Zn2Cu5Ni7Pd6 intermetallic (P4mm)
functional: ML-r²SCAN
Drude plasma energy ħΩ_p: 4.88 eV

Sc4Mo5N9 (P-6m2)
functional: ML-r²SCAN
plasma energy ħω_p (r2SCAN): 2.81 eV

Zr3Co8Pt intermetallic (R3m)
functional: ML-r²SCAN
Drude plasma energy ħΩ_p: 2.32 eV

Zr2PdAl2 intermetallic (P4/mbm)
functional: ML-r²SCAN
Drude plasma energy ħΩ_p: 2.24 eV

In4Ni9Au intermetallic (Pmmn)
functional: ML-r²SCAN
Drude plasma energy ħΩ_p: 3.51 eV

LaIr3 intermetallic (P321)
functional: ML-r²SCAN
Drude plasma energy ħΩ_p: 2.07 eV

Y4Mn2GaCu2Pd11 (P-6m2)
functional: ML-r²SCAN
Drude plasma energy ħΩ_p: 3.02 eV

La2Au3AlGe4 (lanthanum gold aluminum germanide) (P63/mcm)
functional: ML-r²SCAN
Drude plasma energy ħΩ_p: 3.09 eV

Sb6TaS12 (R-3)
functional: ML-r²SCAN
Drude plasma energy ħΩ_p: 1.23 eV

Sc2Mg3Cu4 (P-3m1)
functional: ML-r²SCAN
Drude plasma energy ħΩ_p: 4.56 eV

Li3Tc4Ru9 intermetallic (Pmmn)
functional: ML-r²SCAN
Drude plasma energy ħΩ_p: 4.08 eV

Nb6MoCu5 intermetallic (Cmmm)
functional: ML-r²SCAN
Drude plasma energy ħΩ_p: 4.01 eV

Al3PdRuRh2 intermetallic (Fmm2)
functional: ML-r²SCAN
Drude plasma energy ħΩ_p: 4.46 eV

AuMnCr4S8 (F-43m)
functional: ML-r²SCAN
Drude plasma energy ħΩ_p: 1.48 eV

NiIr3 intermetallic (Pmmm)
functional: ML-r²SCAN
Drude plasma energy ħΩ_p: 6.17 eV

Ba2Ag3Pd4Sn intermetallic (P-4m2)
functional: ML-r²SCAN
Drude plasma energy ħΩ_p: 3.58 eV